Estimated by a model fitted to DFT

compound & theory & work per unit area to separate the interface into two free surfaces [J/m2] \\
\hline
body-centered tetragonal In(101)/cubic PtAl(111) & ML-predicted r2SCAN+rVV10 & 2.54 \\
AlB2-type YbSi$_{2}$(11$\bar{2}$0)/monoclinic Hf$_{2}$Te(100) & ML-predicted r2SCAN+rVV10 & 1.56 \\
orthorhombic Ru$_{2}$Si(010)/antiperovskite Ti$_{3}$AlN(110) & ML-predicted r2SCAN+rVV10 & 5.01 \\
monoclinic Nb$_{2}$Se$_{3}$(10$\bar{1}$)/cubic Mo$_{3}$Ge(110) & ML-predicted r2SCAN+rVV10 & 2.32 \\